Surrogate-model predictions

surrogate r2SCAN+rVV10 run on Pm-3m NdHg(111) grown on Fm-3m Cu(111) finished: ideal work of separation (W_sep) = 2.2 J/m2